Neural-network predictions for real and hypothetical materials (not calculations)

Within ML-r2SCAN, Pd8 Se2 Te1 [C2/m, No. 12] (remark: without LO-TO splitting) is found to have a highest Γ-point phonon frequency of 213 cm^-1. Ni2MoO6 [P2/c] was studied in ML-r²SCAN+U, where its effective mass of holes equals 4 mₑ. Fd-3m Gd2Ti2O7(100) on P-1 In4Sn3O12(001), fit 2 was studied in ML-r²SCAN+rVV10 (remark: this method failed a lab check), where its work of separation per unit area equals 1.8 J/m². Within ML-HSE06 with spin-orbit coupling where it matters, over all directions, NaLi2Sc3S6 [C2/m] is found to have a conduction-band effective mass of 0.6 mₑ. AcNiRuO6 (actinium nickel ruthenium oxide) [P312, No. 149] was studied in ML-r²SCAN+U (remark: without LO-TO splitting), where its highest Γ-point phonon frequency equals 693 cm^-1. Within ML-r2SCAN, MoRu3P2 (molybdenum ruthenium phosphide) [Pmn21, No. 31] is found to have a formation energy of -0.5 eV atom⁻¹. Within ML-r²SCAN+rVV10, the (313) surface of SrIn2Te2Se2 [F222] is found to have a specific surface energy of 0.4 J/m². Within ML-r2SCAN, H6 Li2 O6 Pt1 [P-3, No. 147] is found to have a mean κ_lat at 300 K with no phonon–isotope scattering (r2SCAN phonon BTE) of 6 W/(m K). Zr2ScZn4In2Pd27 [R-3m] was studied in ML-r2SCAN, where its ħω_p equals 3.4 eV. La2 Nb2 O40 Sc3 Si10 Ta3 [P3m1, No. 156] was studied in ML-r2SCAN, where its static dielectric constant ε0 equals 12. amorphous SiO2/HfO2 with a mixed-oxide dipole layer (50% In, 50% Ho) was studied in ML-r2SCAN (remark: a learned potential made the glass; this method failed a lab check; the HfO2 is largely crystalline), where its ΔVt equals -0.22 V. Within ML-r2SCAN, Ca3ErPd4 [F-43m] is found to have a compression modulus of 69 GPa. MgSc6O10 (magnesium scandium oxide) [Cm, No. 8] was studied in ML-r2SCAN, where its electronic contribution to the dielectric constant equals 4.0. Cs3Er2Cl9 (cesium erbium chloride) [R-3c, No. 167] was studied in ML-r²SCAN and r²SCAN+rVV10, where its static dielectric constant ε0 equals 6.5. Within ML-r²SCAN with HSE06 band edges, Ni4B3 on ZnO(0001) (remark: this method failed a lab check) is found to have an electron barrier height of -0.3 eV. amorphous Nb3Se97 (at.%) was studied in ML-r²SCAN with HSE06's shift (remark: a learned potential made the glass; this method failed a lab check), where its estimated optical gap E_opt from Tauc extrapolation equals 1.4 eV. Within an ML model of a dielectric-dependent hybrid + spin-orbit coupling, the KTaO3/La0.5Bi0.5Al0.25Sc0.75O3 interface, pseudomorphic on KSbO3(001) (remark: this method failed a lab check) is found to have a conduction-band edge of La0.5Bi0.5Al0.25Sc0.75O3 above that of KTaO3 of 0.9 eV. a crystalline MoTiC2/a-Al2O3 stack, with 4.5 O/nm² at the interface was studied in ML-r2SCAN (remark: a learned potential made the glass; this method failed a lab check), where its metal gate effective work function equals 4.2 eV. Within ML-r2SCAN, intermetallic Ti4Fe9Ru3 [Pm-3m, No. 221] is found to have a formation energy of -0.2 eV atom⁻¹. Within ML-r²SCAN+rVV10, TlBr4 (thallium bromide) [C2/m, No. 12] is found to have a conduction-band effective mass of 1.3 mₑ. The (0001) surface of Al1 Cr1 Fe3 Mo4 Sn3 [R-3m, No. 166] was studied in ML-r2SCAN, where its specific surface energy equals 1.7 J/m². intermetallic Nb5W2Mo5 [C2/m, No. 12] was studied in ML-r2SCAN, where its ħω_p equals 6.5 eV. Within ML-r2SCAN, a LaRu2/InGaP2 (110) stack is found to have an interface energy per unit area of -1.7 J/m². the In0.25Al0.75Sb/In0.375Ga0.625Sb interface, pseudomorphic on InAs(001) was studied in ML-HSE06 + spin-orbit coupling (remark: this method failed a lab check), where its valence-band edge of In0.25Al0.75Sb above that of In0.375Ga0.625Sb equals -0.4 eV. Within ML-r²SCAN with HSE06's shift, amorphous Ge38Sb35Se5S22 (at.%) (remark: a learned potential made the glass; this method failed a lab check) is found to have an estimated optical gap E_opt from Tauc extrapolation of 0.3 eV. the Sr0.5Pb0.5ZrO3/YLuO3 interface, pseudomorphic on Ba0.5Sr0.5HfO3(001) was studied in an ML model of a dielectric-dependent hybrid + spin-orbit coupling (remark: this method failed a lab check), where its valence-band edge of Sr0.5Pb0.5ZrO3 above that of YLuO3 equals 0.3 eV. The (100) surface of HgTe [F-43m] (from the bulk band edges) was studied in ML-HSE06, where its IP equals 5.1 eV. Within ML-r²SCAN with HSE06 band edges, substitutional Ag on the Mg site (Ag_Mg) in MgTi2O5 (magnesium titanium oxide) [Cmcm, No. 63] (defect formation energy minimized over growth conditions) (remark: further charges may be stable) is found to have a formation energy with the Fermi level at midgap of 1.8 eV. Within ML-HSE06, on the structure from r²SCAN+U, tetragonal FeCr2O4 is found to have an electronic contribution to the dielectric constant of 4.8. intermetallic Y5Sc5Sn2Ru8 [P4/mmm, No. 123] was studied in ML-r2SCAN, where its compression modulus equals 112 GPa. Within ML-r²SCAN+rVV10, amorphous ZrO2–GeO2–WO3 (49 mol% ZrO2, 27 mol% GeO2, 24 mol% WO3) (remark: a learned potential made the glass) is found to have a per-atom formation energy of -2.7 eV atom⁻¹. Within an ML model of the study of a defect (r²SCAN, against HSE06's band edges), the Co interstitial (Co_i) in BaSn3O4 (barium tin oxide) [P-62c, No. 190] (remark: further charges may be stable) is found to have an energy of formation of the defect with the Fermi energy at the gap centre, in the growth limit that favours it of 2.3 eV.